Machine-learning estimates, not calculations

Task: estimate the ML-r2SCAN+rVV10 result for a Ru2B3(10-12)/LaTe(100) stack.
Answer: interfacial work of separation 2.5 J/m^2

Task: estimate the ML-r2SCAN+rVV10 result for a cubic C(111)/RuAs2(101) stack.
Answer: interfacial work of separation 3.9 J/m^2

Q: What does ML-r2SCAN+rVV10 give for P-6m2 WC(10-10) on P63mc KSnAs(10-10) (remark: this method failed a lab check: work of separation)?
A: The interfacial work of separation is 1.5 J/m^2.

Q: What does ML-r2SCAN+rVV10 give for Tl(0001) bonded to Hf-terminated HfB2(0001) (remark: this method has passed no lab check, and failed one on pairs that react)?
A: The interfacial work of separation is 2.4 J/m^2.

Task: estimate the ML-r2SCAN+rVV10 result for P63/mmc Na3As(10-10) on R3m GeTe(11-20).
Answer: interfacial work of separation 0.5 J/m^2

Task: estimate the ML-r2SCAN+rVV10 result for a Bi2Al4O9(001)/SbI3(01-12) stack.
Answer: interfacial work of separation 0.6 J/m^2

Task: estimate the ML-r2SCAN+rVV10 result for Fm-3m Cu(110) on Cmme Pb2OClF(001) (remark: this method failed a lab check: work of separation).
Answer: interfacial work of separation 0.8 J/m^2

Q: What does ML-r2SCAN+rVV10 give for a ZrRu(111)/HoTl(111) stack?
A: The interfacial work of separation is 3.4 J/m^2.

Q: What does ML-r2SCAN+rVV10 give for a PbTe(110)/CuNbO3(110) stack?
A: The interfacial work of separation is 0.7 J/m^2.

Q: What does ML-r2SCAN+rVV10 give for P63/mcm Hf5Al3N(10-10) on Fm-3m AcH2(110)?
A: The interfacial work of separation is 1.3 J/m^2.

Task: estimate the ML-r2SCAN+rVV10 result for a CoSn2(110)/PdCoO2(01-12) stack.
Answer: interfacial work of separation 1.8 J/m^2

Q: What does ML-r2SCAN+rVV10 give for Pbam Y4C5(010) on Pnma SrCaSn(100) (remark: this method failed a lab check: work of separation)?
A: The interfacial work of separation is 1.2 J/m^2.

Q: What does ML-r2SCAN+rVV10 give for a Ti(0001)/BaSe(100) stack (remark: this method failed a lab check: work of separation)?
A: The interfacial work of separation is 1.2 J/m^2.

Task: estimate the ML-r2SCAN+rVV10 result for Pm-3m RuAl(111) on P-421c Pd4S(110).
Answer: interfacial work of separation 4.6 J/m^2

Task: estimate the ML-r2SCAN+rVV10 result for a BaAg5(10-10)/NaHF2(11-20) stack (remark: this method failed a lab check: work of separation).
Answer: interfacial work of separation 0.5 J/m^2

Q: What does ML-r2SCAN+rVV10 give for a TiB(001)/ZnTe(100) stack (remark: this method failed a lab check: work of separation)?
A: The interfacial work of separation is 2.1 J/m^2.

Task: estimate the ML-r2SCAN+rVV10 result for a TiB2(10-12)/NiAl(110) stack.
Answer: interfacial work of separation 3.2 J/m^2

Q: What does ML-r2SCAN+rVV10 give for a Pd3Sn(111)/TaIr3(110) stack?
A: The interfacial work of separation is 3.7 J/m^2.

Q: What does ML-r2SCAN+rVV10 give for a Pd3S(001)/HoHg(110) stack?
A: The interfacial work of separation is 3.4 J/m^2.

Q: What does ML-r2SCAN+rVV10 give for a BaTe2(112)/CdCN2(01-12) stack?
A: The interfacial work of separation is 0.6 J/m^2.

Q: What does ML-r2SCAN+rVV10 give for Pm-3m KHgF3(110) on Cmcm YBO3(100)?
A: The interfacial work of separation is 1.4 J/m^2.

Task: estimate the ML-r2SCAN+rVV10 result for a FeP2(001)/hexagonal MoS2(0001) stack.
Answer: interfacial work of separation 0.9 J/m^2

Task: estimate the ML-r2SCAN+rVV10 result for Im-3m Cs(111) on P63/mmc MoSe2(0001) (remark: this method failed a lab check: work of separation).
Answer: interfacial work of separation 0.5 J/m^2

Task: estimate the ML-r2SCAN+rVV10 result for a ZnSnF6(11-20)/Sr4As2O(101) stack.
Answer: interfacial work of separation 1.5 J/m^2

Q: What does ML-r2SCAN+rVV10 give for a BaMg2Sb2(0001)/ilmenite-type CaSnO3(0001) stack?
A: The interfacial work of separation is 1.1 J/m^2.

Q: What does ML-r2SCAN+rVV10 give for Cr(110) bonded to Zr-terminated CaZrO3(010) (remark: this method failed a lab check: a work of adhesion's change between two substrates)?
A: The interfacial work of separation is 1.9 J/m^2.

Task: estimate the ML-r2SCAN+rVV10 result for a SrBi2Ta2O9(100)/InGaN2(010) [wurtzite (10-10)] stack.
Answer: interfacial work of separation 1.5 J/m^2

Q: What does ML-r2SCAN+rVV10 give for Fm-3m Ca(100) on Fm-3m CaF2(110) (remark: this method failed a lab check: work of separation)?
A: The interfacial work of separation is 0.6 J/m^2.

Q: What does ML-r2SCAN+rVV10 give for an InGaAs2(100) [zincblende (110)]/SrHfO3(010) stack?
A: The interfacial work of separation is 0.7 J/m^2.

Task: estimate the ML-r2SCAN+rVV10 result for a TiRu(110)/AlF3(0001) stack (remark: this method failed a lab check: work of separation).
Answer: interfacial work of separation 1.5 J/m^2

Q: What does ML-r2SCAN+rVV10 give for a Tl(10-10)/ThSiO4(110) stack (remark: this method failed a lab check: work of separation)?
A: The interfacial work of separation is 0.5 J/m^2.

Task: estimate the ML-r2SCAN+rVV10 result for I4/mcm V5Si3(110) on Fm-3m YSb(100).
Answer: interfacial work of separation 2.3 J/m^2